# Machine-learning estimates (not calculations)

ZrThC2 (R-3m)
functional: ML-r2SCAN
Debye temperature: 459 K